| compound | symmetry | case | functional | result |
|---|---|---|---|---|
| Bi$_{4}$O$_{5}$F$_{3}$ | P1, triclinic | - | ML-r2SCAN+U shifted to the HSE06 gap | ideal solar cell efficiency η (thickness L = 0.5 μm, direct absorption) 20.4 % |
| Ti$_{4}$PtS$_{4}$ | I$\bar{4}$2m, tetragonal | - | ML-r2SCAN | interband part of Im ε(ω) at a photon energy of 1.5 eV 22.1 |
| Sc$_{3}$Sn$_{2}$Si$_{2}$ | C2/m, monoclinic | - | ML-r2SCAN | interband part of Im ε(ω) at a photon energy of 5 eV 9.9 |
| SnBi$_{3}$ | Pmmn, orthorhombic | - | ML-r2SCAN+rVV10 | lowest plasmon excitation energy 12.9 eV |
| AgInSiTe4 | I-4 | - | ML-r2SCAN shifted to the HSE06 gap+SOC | refractive index in the long-wavelength limit 3.03 |
| La$_{5}$CuTi$_{3}$O$_{15}$ | P3c1, trigonal | - | ML-r2SCAN+U | ΔE to next CB (same spin) 0.02 eV |
| BaMn$_{2}$OSe$_{2}$(112) surface | P4/mmm, tetragonal | - | ML-r2SCAN | isotropic surface stress f (tensile positive) 0.74 N/m |
| CeAl$_{3}$Ga$_{2}$Pt$_{3}$ | Cmc2$_{1}$, orthorhombic | - | ML-r2SCAN | Poisson's ratio σ 0.330 |
| CsSrCa$_{3}$B$_{3}$O$_{9}$ | C2, monoclinic | - | ML-r2SCAN | highest figure of merit for piezoelectric energy harvesting 1.40 GPa |
| ScMoSi | P$\bar{6}$2m, hexagonal | - | ML-r2SCAN | interband part of Im ε(ω) at a photon energy of 2 eV 25.0 |
| Sc6Pd2Zn | Immm | - | ML-r2SCAN | worst-axis ρ$_{0λ}$ 40.5 ×10⁻¹⁶ Ω m² |
| BaMo2TeO9 | Imm2 | - | ML-r2SCAN | highest longitudinal piezoelectric charge constant d 22.8 pC/N |
| C$_{7}$H$_{6}$AgF$_{3}$N$_{2}$O$_{2}$ | P$\bar{1}$, triclinic | - | ML-r2SCAN+rVV10 shifted to the HSE06 gap | energy at which direct absorption first reaches 10 per micrometre 4.79 eV |
| ScHfFeRh | Pmm2, orthorhombic | - | ML-r2SCAN | maximum plasma frequency 3.49 eV |
| Ta$_{2}$ZnSi | P2$_{1}$/m, monoclinic | - | ML-r2SCAN | elastic stiffness constant C$_{13}$ 127 GPa |
| Ca$_{2}$Pd$_{2}$Bi | C2/c, monoclinic | - | ML-r2SCAN | cohesive energy including spin-orbit coupling 3.60 eV per atom |
| Te8H7BrO2Ru | P-1 | - | ML-r2SCAN+rVV10 shifted to the HSE06 gap | ideal solar cell efficiency η (thickness L = 0.5 μm, direct absorption) 24.0 % |
| K$_{9}$Na$_{3}$Ac$_{3}$GdCl$_{24}$ | P2$_{1}$/c, monoclinic | - | ML-r2SCAN+rVV10 shifted to the HSE06 gap | Δn(589 nm) 0.0038 |
| Ag$_{2}$Hf$_{2}$Ti$_{2}$O$_{9}$ | P$\bar{3}$c1, trigonal | - | ML-r2SCAN | estimated direct gap E$_{g}$^dir 2.62 eV |
| Rb$_{2}$KCl$_{3}$ | Immm, orthorhombic | - | ML-r2SCAN shifted to the HSE06 gap+SOC | energy at which direct absorption first reaches 1 per micrometre 6.13 eV |
| YNiCuBi | F-43m | - | ML-r2SCAN | hydrostatic bulk modulus 96 GPa |
| CaVSe$_{3}$ | Cmc2$_{1}$, orthorhombic | - | ML-r2SCAN | largest atomic magnetic moment 1.24 Bohr magnetons |
| K$_{2}$Nb$_{6}$VCl$_{18}$ | R$\bar{3}$, rhombohedral | at 300 K | ML-r2SCAN+U | LTC along the c-axis 0.90 W/(m·K) |
| BaSrCu$_{2}$O$_{4}$ | Amm2, orthorhombic | - | ML-r2SCAN shifted to the HSE06 gap | Δn(589 nm) 0.94 |
| BaV$_{2}$SiO$_{8}$ | P$\bar{3}$, trigonal | - | ML-r2SCAN | Poisson's ratio σ 0.129 |
| Ca2CdSbAs | Cmc21 | - | ML-r2SCAN+rVV10 and r2SCAN | maximum longitudinal piezoelectric coefficient e$_{33}$* 0.38 C/m2 |
| Sc2Ti4Fe9O32 | Cc | - | ML-r2SCAN+U | elastic stiffness constant C$_{44}$ 58.3 GPa |
| Sc$_{2}$FeP$_{2}$Pd$_{7}$Rh$_{16}$ | I4/mmm, tetragonal | - | ML-r2SCAN | interband part of Im ε(ω) at a photon energy of 1.5 eV 41.2 |
| Y$_{2}$Al$_{4}$AgPd$_{8}$Au$_{2}$ | I4$_{1}$22, tetragonal | - | ML-r2SCAN | maximum plasma frequency 4.80 eV |
| P-3m1 La2O3(0001) on Pmn21 Cu2MgSiS4(010) | - | - | ML-r2SCAN+rVV10 | minimum interfacial distance 1.94 Å |
| CdCN$_{2}$(01$\bar{1}$2) [R$\bar{3}$m]/SnO$_{2}$(101) [P4$_{2}$/mnm] junction | - | - | ML-r2SCAN+rVV10 | interface dipole potential step ΔV -1.39 eV |